Calculated results with some random noise added

1. polar orthorhombic HfO2, magnesium in place of one hafnium atom paired with a H_i interstitial: approximate HSE06 (remark: the host may rearrange around Mg_Hf–H_i(+2); a lower state of Mg_Hf–H_i(+2) may be missing; the host may rearrange around Mg_Hf(+1)) complex binding energy for total charge +2 0.76 eV
2. 4H-SiC, Sc substituting for Si next to P on the Si sublattice: approximate HSE06 neutral-state association energy 3.04 eV
3. α-Al2O3 [R-3c], nearest-neighbour configuration of the Ga_Al substitutional defect and a single O vacancy: approximate HSE06 energy released by the reaction Ga_Al(-1) + v_O(0) → Ga_Al–v_O(-1) 1.69 eV